Task: estimate the ML-r2SCAN with HSE06 band edges result for the RhGe/c-BN(001) interface (remark: this method failed a lab check).
Answer: n-type SBH 3.47 eV

Task: estimate the ML-r2SCAN with HSE06 band edges result for the ScPt3/GaAs(001) interface (remark: this method failed a lab check).
Answer: n-type SBH 0.54 eV

Q: What does ML-r2SCAN with HSE06 band edges give for the NbIr3/GaAs(001) interface (remark: this method failed a lab check)?
A: The n-type SBH is 0.58 eV.

Q: What does ML-r2SCAN with HSE06 band edges give for Ti2AlC on 3C-SiC(001) (remark: this method failed a lab check)?
A: The n-type SBH is 0.20 eV.

Q: What does ML-r2SCAN with HSE06 band edges give for the Hf2Ni/diamond(110) interface (remark: this method failed a lab check)?
A: The n-type SBH is 4.37 eV.

Q: What does ML-r2SCAN with HSE06 band edges give for the WRh3/CdTe(001) interface (remark: this method failed a lab check)?
A: The n-type SBH is 0.62 eV.

Task: estimate the ML-r2SCAN with HSE06 band edges result for AuCu3 on diamond(111) (remark: this method failed a lab check).
Answer: n-type SBH 4.20 eV

Task: estimate the ML-r2SCAN with HSE06 band edges result for the ScZn/β-Ga2O3(001) interface (remark: this method failed a lab check).
Answer: n-type SBH -0.12 eV

Q: What does ML-r2SCAN with HSE06 band edges give for the PtIn2/GaAs(110) interface (remark: this method failed a lab check)?
A: The n-type SBH is 0.79 eV.

Task: estimate the ML-r2SCAN with HSE06 band edges result for the TiGa3/InGaP2(110) interface (remark: this method failed a lab check).
Answer: n-type SBH 0.79 eV

Task: estimate the ML-r2SCAN with HSE06 band edges result for TiNi on In2AsP(110) (remark: this method failed a lab check).
Answer: n-type SBH -0.16 eV

Task: estimate the ML-r2SCAN with HSE06 band edges result for the Mg3La/Ge(001) interface (remark: this method failed a lab check).
Answer: n-type SBH 0.30 eV

Q: What does ML-r2SCAN with HSE06 band edges give for the Ti2N/diamond(001) interface (remark: this method failed a lab check)?
A: The n-type SBH is 4.05 eV.

Task: estimate the ML-r2SCAN with HSE06 band edges result for the TiSb2/6H-SiC(0001) interface (remark: this method failed a lab check).
Answer: n-type SBH 0.87 eV

Q: What does ML-r2SCAN with HSE06 band edges give for Pt3Zn on AlN(000-1) (remark: this method failed a lab check)?
A: The n-type SBH is 3.48 eV.

Q: What does ML-r2SCAN with HSE06 band edges give for the Mg2Au/c-BN(110) interface (remark: this method failed a lab check)?
A: The n-type SBH is 2.22 eV.

Q: What does ML-r2SCAN with HSE06 band edges give for the Pd/H-terminated diamond(001) interface (remark: this method failed a lab check)?
A: The n-type SBH is 4.88 eV.

Q: What does ML-r2SCAN with HSE06 band edges give for V on H-terminated diamond(111) (remark: this method failed a lab check)?
A: The n-type SBH is 4.67 eV.

Task: estimate the ML-r2SCAN with HSE06 band edges result for the ScAu/AlP(001) interface (remark: this method failed a lab check).
Answer: n-type SBH 0.30 eV

Task: estimate the ML-r2SCAN with HSE06 band edges result for the VB2/AlGaN2(0001) interface (remark: this method failed a lab check).
Answer: n-type SBH 2.26 eV

Task: estimate the ML-r2SCAN with HSE06 band edges result for the VPt2/6H-SiC(000-1) interface (remark: this method failed a lab check).
Answer: n-type SBH 0.89 eV

Q: What does ML-r2SCAN with HSE06 band edges give for the Ta2Co/α-Ga2O3(11-20) interface (remark: this method failed a lab check)?
A: The n-type SBH is 0.20 eV.

Task: estimate the ML-r2SCAN with HSE06 band edges result for HfNi2Ga on 3C-SiC(110) (remark: this method failed a lab check).
Answer: n-type SBH 0.67 eV

Task: estimate the ML-r2SCAN with HSE06 band edges result for the Pt3In/diamond(001) interface (remark: this method failed a lab check).
Answer: n-type SBH 4.52 eV